Surrogate-model predictions

RuAl (110)/Ta-ended Ta2N (0001) (ε-Fe2N structure) interface
functional: ML-r2SCAN+rVV10
remark: this method failed a lab check
interfacial cleavage energy: 5.53 J m-2

Al (001)/BeO (10−10) (wurtzite structure) interface
functional: ML-r2SCAN+rVV10
remark: this method failed a lab check
interfacial cleavage energy: 0.40 J m-2

Ca (001)/NaTaO3 (120) (orthorhombic perovskite structure) interface
functional: ML-r2SCAN+rVV10
remark: this method failed a lab check
interfacial cleavage energy: 1.48 J m-2

Re(0001) on Mg2SiO4(100) (olivine structure)
functional: ML-r2SCAN+rVV10
remark: this method failed a lab check
interfacial cleavage energy: 1.05 J m-2

Ru (0001)/TaN-ended Ta2N (−12−11) (ε-Fe2N structure) interface
functional: ML-r2SCAN+rVV10
remark: this method failed a lab check
interfacial cleavage energy: 4.96 J m-2

Au(111) on Ca-ended CaSnO3(010) (orthorhombic perovskite structure)
functional: ML-r2SCAN+rVV10
remark: this method failed a lab check
interfacial cleavage energy: 0.81 J m-2

Cr (110)/NaCl (001) (rock salt structure) interface
functional: ML-r2SCAN+rVV10
remark: this method failed a lab check
interfacial cleavage energy: 0.45 J m-2

Ta (110)/YB-ended YB2 (11−21) (aluminium diboride structure) interface
functional: ML-r2SCAN+rVV10
remark: this method failed a lab check
interfacial cleavage energy: 3.89 J m-2

Rh(001) on B-ended HfB2(0001) (aluminium diboride structure)
functional: ML-r2SCAN+rVV10
remark: this method failed a lab check
interfacial cleavage energy: 5.68 J m-2

Li(110) on TaN(110) (rock salt structure)
functional: ML-r2SCAN+rVV10
remark: this method failed a lab check
interfacial cleavage energy: 2.64 J m-2

Fe (110)/La2SiO5 (100) (X1 oxyorthosilicate structure) interface
functional: ML-r2SCAN+rVV10
remark: this method failed a lab check
interfacial cleavage energy: 1.30 J m-2

Tl (0001)/KCl (001) (rock salt structure) interface
functional: ML-r2SCAN+rVV10
remark: this method failed a lab check
interfacial cleavage energy: 0.24 J m-2

RuAl (110)/KTaO3 (110) (cubic perovskite structure) interface
functional: ML-r2SCAN+rVV10
remark: this method failed a lab check
interfacial cleavage energy: 1.20 J m-2

Cr (110)/Al-ended AlB2 (0001) (aluminium diboride structure) interface
functional: ML-r2SCAN+rVV10
remark: this method failed a lab check
interfacial cleavage energy: 3.85 J m-2

W (110)/MoO2 (010) (tugarinovite structure) interface
functional: ML-r2SCAN+rVV10
remark: this method failed a lab check
interfacial cleavage energy: 3.19 J m-2

Pt (111)/MoO2 (100) (tugarinovite structure) interface
functional: ML-r2SCAN+rVV10
remark: this method failed a lab check
interfacial cleavage energy: 1.72 J m-2

Cr (110)/ReO3 (110) (rhenium trioxide structure) interface
functional: ML-r2SCAN+rVV10
remark: this method failed a lab check
interfacial cleavage energy: 3.03 J m-2

Pt (001)/VB (101) (CrB structure) interface
functional: ML-r2SCAN+rVV10
remark: this method failed a lab check
interfacial cleavage energy: 4.87 J m-2

Bi (0001)/TiSi-ended Ti5Si3 (0001) (Mn5Si3 structure) interface
functional: ML-r2SCAN+rVV10
remark: this method failed a lab check
interfacial cleavage energy: 1.28 J m-2

TiN(001) on Ta2Si(112) (CuAl2 structure)
functional: ML-r2SCAN+rVV10
remark: this method failed a lab check
interfacial cleavage energy: 2.49 J m-2

Cu (111)/ZnAl2O4 (001) (spinel structure) interface
functional: ML-r2SCAN+rVV10
remark: this method failed a lab check
interfacial cleavage energy: 0.87 J m-2

Cu (111)/HfGeO4 (001) (scheelite structure) interface
functional: ML-r2SCAN+rVV10
remark: this method failed a lab check
interfacial cleavage energy: 0.81 J m-2

Os (0001)/B-ended ReB2 (0001) (rhenium diboride structure) interface
functional: ML-r2SCAN+rVV10
remark: this method failed a lab check
interfacial cleavage energy: 4.01 J m-2

Mo(110) on V-ended V2AlC(0001) (211 MAX structure)
functional: ML-r2SCAN+rVV10
remark: this method failed a lab check
interfacial cleavage energy: 5.66 J m-2

Pt (111)/Y2SiO5 (−111) (X2 oxyorthosilicate structure) interface
functional: ML-r2SCAN+rVV10
remark: this method failed a lab check
interfacial cleavage energy: 1.21 J m-2

Rh (001)/WSi2 (001) (molybdenum disilicide structure) interface
functional: ML-r2SCAN+rVV10
remark: this method failed a lab check
interfacial cleavage energy: 5.45 J m-2

Au (111)/TiSi2 (010) (C54 structure) interface
functional: ML-r2SCAN+rVV10
remark: this method failed a lab check
interfacial cleavage energy: 2.61 J m-2

Ti(0001) on RuO2(100) (rutile structure)
functional: ML-r2SCAN+rVV10
remark: this method failed a lab check
interfacial cleavage energy: 6.26 J m-2

Rh (111)/ZrO2 (111) (baddeleyite structure) interface
functional: ML-r2SCAN+rVV10
remark: this method failed a lab check
interfacial cleavage energy: 1.46 J m-2

Nb(110) on TaN-ended TaN(10−11) (tungsten carbide structure)
functional: ML-r2SCAN+rVV10
remark: this method failed a lab check
interfacial cleavage energy: 4.02 J m-2

Al(111) on Ta3N5(110) (pseudobrookite structure)
functional: ML-r2SCAN+rVV10
remark: this method failed a lab check
interfacial cleavage energy: 1.45 J m-2

Pb(001) on MoSi-ended Mo3Si(001) (A15 structure)
functional: ML-r2SCAN+rVV10
remark: this method failed a lab check
interfacial cleavage energy: 1.87 J m-2